# Predictions of a model fitted to DFT for known or invented materials

crystal, functional, remark, Schottky barrier to the conduction band [eV]
cubic molybdenum (111)/trigonal ThCu2P2 (0001) stack, ML-r2SCAN+rVV10 with HSE06 band edges, this method failed a lab check, -0.08
monoclinic Pt3Si (10-1)/rhombohedral indium monoselenide (0001) stack, ML-r2SCAN+rVV10 with HSE06 band edges, this method failed a lab check, 0.08
P63/mmc Ti2AlC(0001) on I-42d ZnGeAs2(100), ML-r2SCAN+rVV10 with HSE06 band edges, this method failed a lab check, 0.70
tetragonal tungsten disilicide (001)/tetragonal magnesium antimonate (001) stack, ML-r2SCAN+rVV10 with HSE06 band edges, this method failed a lab check, 0.19
"cubic NdMg2 (111)/cubic magnesium aluminate (111) stack, lattice match 2", ML-r2SCAN+rVV10 with HSE06 band edges, this method failed a lab check; 4f levels left out, 2.07
tetragonal Gd2BiO2 (001)/hexagonal aluminum nitride (10-10) stack, ML-r2SCAN+rVV10 with HSE06 band edges, this method failed a lab check; 4f levels left out, 2.52
cubic SmRh (111)/trigonal zirconium disulfide (0001) stack, ML-r2SCAN+rVV10 with HSE06 band edges, this method failed a lab check; 4f levels left out, 0.21
cubic TaIr3 (111)/orthorhombic yttrium fluoride (010) stack, ML-r2SCAN+rVV10 with HSE06 band edges, this method failed a lab check, 3.93
cubic SrMg (100)/tetragonal tin monoxide (001) stack, ML-r2SCAN+rVV10 with HSE06 band edges, this method failed a lab check, -0.18
monoclinic hafnium tritelluride (001)/monoclinic magnesium metagermanate (110) stack, ML-r2SCAN+rVV10 with HSE06 band edges, this method failed a lab check, 1.62
orthorhombic Pd7Se4 (010)/orthorhombic Cu2CdSiSe4 (110) stack, ML-r2SCAN+rVV10 with HSE06 band edges, this method failed a lab check, 0.77
tetragonal PdHg (101)/cubic zinc telluride (100) stack, ML-r2SCAN+rVV10 with HSE06 band edges, this method failed a lab check, 1.46
Fm-3m LaTe(100) on P-3m1 HfS2(0001), ML-r2SCAN+rVV10 with HSE06 band edges, this method failed a lab check, 0.22
hexagonal niobium nitride (10-10)/cubic lanthanum oxide (110) stack, ML-r2SCAN+rVV10 with HSE06 band edges, this method failed a lab check, 2.24
"trigonal ditantalum nitride (11-2-1)/rhombohedral RbLaO2 (0001) stack, lattice match 2", ML-r2SCAN+rVV10 with HSE06 band edges, this method failed a lab check, 4.18
P63/mmc Ti2GaN(0001) on R3m BaTiO3(11-20), ML-r2SCAN+rVV10 with HSE06 band edges, this method failed a lab check, 0.21
tetragonal Mo3B2 (201)/gallium selenide (0001) [P-6m2] stack, ML-r2SCAN+rVV10 with HSE06 band edges, this method failed a lab check, 0.54
monoclinic niobium diantimonide (001)/orthorhombic zinc chloride (110) stack, ML-r2SCAN+rVV10 with HSE06 band edges, this method failed a lab check, 1.65
orthorhombic V3B4 (001)/cubic strontium selenide (100) stack, ML-r2SCAN+rVV10 with HSE06 band edges, this method failed a lab check, 0.18
trigonal titanium ditelluride (0001)/tetragonal zirconia (101) stack, ML-r2SCAN+rVV10 with HSE06 band edges, this method failed a lab check, 2.84
R-3m LiPb(11-20) on Fm-3m NaF(100), ML-r2SCAN+rVV10 with HSE06 band edges, this method failed a lab check, 2.16
Fm-3m Ni(100) on Pnma YFeO3(001), ML-r2SCAN+rVV10 with HSE06 band edges, this method failed a lab check, 1.12
hexagonal NdGa2 (10-12)/tetragonal platinum(II) sulfide (100) stack, ML-r2SCAN+rVV10 with HSE06 band edges, this method failed a lab check; 4f levels left out, 0.67
cubic niobium (110)/cubic magnesium oxide (100) stack, ML-r2SCAN+rVV10 with HSE06 band edges, this method failed a lab check, 2.61
cubic tantalum nitride (100)/tetragonal zirconia (100) stack, ML-r2SCAN+rVV10 with HSE06 band edges, this method failed a lab check, 1.00
cubic SmRh (100)/tetragonal hafnium silicate (101) stack, ML-r2SCAN+rVV10 with HSE06 band edges, this method failed a lab check; 4f levels left out, 2.93
P63/mmc NbSe2(0001) on Pnma CaSc2O4(001), ML-r2SCAN+rVV10 with HSE06 band edges, this method failed a lab check, 3.81
"monoclinic Pt5Se4 (001)/cubic germanium (110) stack, lattice match 4", ML-r2SCAN+rVV10 with HSE06 band edges, this method failed a lab check, 0.71
orthorhombic titanium digermanide (111)/orthorhombic magnesium dititanate (001) stack, ML-r2SCAN+rVV10 with HSE06 band edges, this method failed a lab check, 1.00
cubic yttrium phosphide (100)/trigonal tin diselenide (0001) stack, ML-r2SCAN+rVV10 with HSE06 band edges, this method failed a lab check, 0.16
cubic LuRh2 (111)/trigonal cadmium metaarsenate (10-12) stack, ML-r2SCAN+rVV10 with HSE06 band edges, this method failed a lab check, 0.05
hexagonal Hf5Ge3 (10-10)/rhombohedral germanium telluride (11-20) stack, ML-r2SCAN+rVV10 with HSE06 band edges, this method failed a lab check, 0.53